Estimates for ideal, clean interfaces

Formula  Method  Remark  Result
P6_3/mcm Zr5Si3(10-10)/P6_3/mmc technetium(0001) junction  estimated r²SCAN+rVV10  -  separation work 4.5 J/m^2
P6/mmm NdGa2(0001)/R-3 yttrium iodide (0001) junction  estimated r²SCAN+rVV10  this method failed a lab check: work of separation  separation work 0.87 J/m^2
Pm-3m PrMg(100)/Im-3m iron(110) junction  estimated r²SCAN+rVV10  -  separation work 3.16 J/m^2
Fd-3m LuRh2(100)/Fm-3m xenon(111) junction  estimated r²SCAN+rVV10  this method failed a lab check: work of separation  separation work 0.27 J/m^2
Cu3Au(111) on iridium monosilicide (011) (MnP structure)  estimated r²SCAN+rVV10  this method has passed no lab check, and failed one on pairs that react  ideal work of separation (W_sep) 2.89 J/m^2
R-3m antimony telluride (0001)/Fm-3m potassium sulfide (110) junction  estimated r²SCAN+rVV10  -  separation work 0.31 J/m^2
Pm-3m ZrRh3(111)/Fm-3m potassium bromide (100) junction  estimated r²SCAN+rVV10  this method failed a lab check: work of separation  separation work 0.68 J/m^2
Cmc2_1 barium zinc fluoride (010)/F-43m boron nitride (110) junction  estimated r²SCAN+rVV10  -  separation work 0.47 J/m^2
Fm-3m lutetium monosulfide (100)/I4_1/amd tin(101) junction  estimated r²SCAN+rVV10  -  separation work 1.3 J/m^2
Fm-3m calcium(110)/I4/m Ti4O5(101) junction  estimated r²SCAN+rVV10  -  separation work 1.96 J/m^2
Pm-3n W(100) on P63/mmc Tm(0001)  estimated r²SCAN+rVV10  -  separation work 3.98 J/m^2
Fm-3m aluminum(111)/Pm-3n trivanadium silicide (111) junction  estimated r²SCAN+rVV10  -  separation work 3.44 J/m^2